Machine-learning estimates, not calculations

Calculations on the I-42d SiO2(110)/P-3m1 Ge2As2Te5(0001) interface with ML-estimated r2SCAN+rVV10 yield a work of separation of 0.61 J/m².
With ML-estimated r2SCAN+rVV10, we obtain for the Fd-3m LaRh2(110)/Fm-3m KF(100) interface (remark: this method failed a lab check: work of separation) a work of separation of 0.57 J/m².
With ML-estimated r2SCAN+rVV10, we obtain for the Pm-3m ThRh3(111)/Pmmn Cu3Ge(001) interface a work of separation of 3.24 J/m².
With ML-estimated r2SCAN+rVV10, we obtain for the Immm V3B4(001)/Im-3m V(110) interface a work of separation of 5.56 J/m².
Calculations on the Cmc21 MoP2(111)/Pm-3m FeNi3(110) interface with ML-estimated r2SCAN+rVV10 yield a work of separation of 3.79 J/m².
With ML-estimated r2SCAN+rVV10, we obtain for the R-3m B6As(0001)/P63/mmc Zr2N2S(0001) interface a work of separation of 2.91 J/m².
With ML-estimated r2SCAN+rVV10, we obtain for the Pmmn RuB2(110)/I4/mmm HfH2(112) interface a work of separation of 3.14 J/m².
Calculations on the Pnma IrGe(101)/Fd-3m LuRh2(111) interface with ML-estimated r2SCAN+rVV10 yield a work of separation of 3.68 J/m².
With ML-estimated r2SCAN+rVV10, we obtain for Cmcm SrSn(010) on P21/c LaVO4(010) (remark: this method failed a lab check: work of separation) a work of separation of 0.78 J/m².
With ML-estimated r2SCAN+rVV10, we obtain for the Pm-3m NdCd(110)/Immm Rb2PtS2(001) interface (remark: this method failed a lab check: work of separation) a work of separation of 0.49 J/m².
Calculations on Pb(001) on Sc2Si2O7(110) (thortveitite structure) with ML-estimated r2SCAN+rVV10 (remark: this method failed a lab check: a work of adhesion's change between two substrates) yield a work of separation of 0.34 J/m².
Calculations on the Fm-3m Au(100)/Cmmm Nb5B6(010) interface with ML-estimated r2SCAN+rVV10 yield a work of separation of 3.74 J/m².